Machine-learning estimates, not calculations

compound & space group & system & functional & remark & result \\
\hline
monoclinic ZrO2 & - & Nb atom occupying a Zr site paired with Nb replacing a Zr atom & ML-HSE06 & shallow levels aren't counted & depth of the 0/-1 level below the CBM 0.81 eV \\
m-HfO2 & - & C atom occupying an O site beside B on the Hf site & ML-HSE06 & shallow levels aren't counted & +1/-3 level below the conduction band minimum 1.96 eV \\
h-BN & P63/mmc & sulfur on the nitrogen site paired with a F_i interstitial & ML-predicted HSE06 & shallow levels aren't counted & +2/0 thermodynamic level below the CBM 5.42 eV \\